Surrogate-model predictions

compound; theory; remark; result
Ta3Al2C (110) [P4132]/Fe3O4 (110) [Fd-3m]; ML-r²SCAN+rVV10; -; work of separation (WoS) 3.28 J/m2
NbGa3 (001) [I4/mmm]/BeO (10-10) [P63mc]; ML-r²SCAN+rVV10; this method failed a lab check: work of separation; work of separation (WoS) 0.79 J/m2
Cu(111) on NbN(001) (rock salt structure); ML-r²SCAN+rVV10; this method has passed no lab check, and failed one on pairs that react; interfacial cleavage energy 2.11 J/m2
Mg3P2 (110) [Ia-3]/Ag2SO4 (011) [Fddd]; ML-r²SCAN+rVV10; -; work of separation (WoS) 1.9 J/m2
Pt3Ge (211) [I4/mcm]/Sr3V2O8 (0001) [R-3m]; ML-r²SCAN+rVV10; this method failed a lab check: work of separation; work of separation (WoS) 1 J/m2
Zn (0001) [P63/mmc]/LaBi (100) [Fm-3m]; ML-r²SCAN+rVV10; -; work of separation (WoS) 1.09 J/m2
Mg (0001) [P63/mmc]/RhTe (10-11) [P63/mmc]; ML-r²SCAN+rVV10; -; work of separation (WoS) 1.95 J/m2
Y3Ge5 (011) [Fdd2]/Sn (110) [I41/amd]; ML-r²SCAN+rVV10; -; work of separation (WoS) 1.29 J/m2
AuSn (0001) [P63/mmc]/Bi2Te3 (0001) [R-3m]; ML-r²SCAN+rVV10; this method failed a lab check: work of separation; work of separation (WoS) 0.81 J/m2
Nb3Au (110) [Pm-3n]/Lu2WO6 (001) [P2/c]; ML-r²SCAN+rVV10; this method failed a lab check: work of separation; work of separation (WoS) 3.59 J/m2
P41212 SiO2(001) on P2/c ScNbO4(010); ML-r²SCAN+rVV10; -; work of separation (WoS) 2.7 J/m2
Zr2Se (010) [Pnnm]/Sb2Te2Se (0001) [R-3m]; ML-r²SCAN+rVV10; this method failed a lab check: work of separation; work of separation (WoS) 1.81 J/m2
RbHoO2 (0001) [R-3m]/K3Sb (0001) [P63/mmc]; ML-r²SCAN+rVV10; -; work of separation (WoS) 0.58 J/m2
ScAl3 (110) [Pm-3m]/GaAs (100) [F-43m]; ML-r²SCAN+rVV10; this method failed a lab check: work of separation; work of separation (WoS) 2.01 J/m2
Ta3Al2C (100) [P4132]/Nb3Te4 (10-10) [P63/m]; ML-r²SCAN+rVV10; -; work of separation (WoS) 2.21 J/m2
Pnma NiSi(001) on Pm-3n V3Sb(110); ML-r²SCAN+rVV10; -; work of separation (WoS) 4.71 J/m2
Pnma FeB(210) on Cmcm TiSi2(010); ML-r²SCAN+rVV10; -; work of separation (WoS) 3.61 J/m2
MgO (100) [Fm-3m]/NaHoS2 (10-14) [R-3m]; ML-r²SCAN+rVV10; -; work of separation (WoS) 0.48 J/m2
TiTe2 (0001) [P-3m1]/TiW (100) [Fd-3m] [bcc (100)]; ML-r²SCAN+rVV10; -; work of separation (WoS) 2 J/m2
CoSi2 (111) [Fm-3m]/PbCl2 (100) [Pnma]; ML-r²SCAN+rVV10; this method failed a lab check: work of separation; work of separation (WoS) 0.47 J/m2
I4/mcm CoSn2(100) on Im-3m V(110); ML-r²SCAN+rVV10; -; work of separation (WoS) 2.83 J/m2
Fd-3m Si(100) on Pnma CaZrO3(001); ML-r²SCAN+rVV10; -; work of separation (WoS) 1.48 J/m2
film of Ag (111) on V-terminated VB2 (0001); ML-r²SCAN+rVV10; this method has passed no lab check, and failed one on pairs that react; interfacial cleavage energy 3.26 J/m2
FePt (001) [P4/mmm]/Ti3AlC (100) [Pm-3m]; ML-r²SCAN+rVV10; -; work of separation (WoS) 4.41 J/m2